# Neural-network predictions for materials that may not exist (not calculations)

We ran ML-DFT (r2SCAN) on Nb2Po3Ge [R-3m, #166] and found that its shear modulus is 21.1 GPa.

When Fe68Hf21P11 glass is calculated with ML-DFT (r2SCAN) (remark: a learned potential made the glass), the formation energy is -0.16 eV/atom.

We ran ML-hybrid DFT (HSE06) on V3AsTe3 [P63/m] and found that its predicted band gap is 0.00 eV.

We ran ML-DFT (r2SCAN) on Fe3HGeO [Cmcm, #63] and found that its formation energy is -0.30 eV per atom.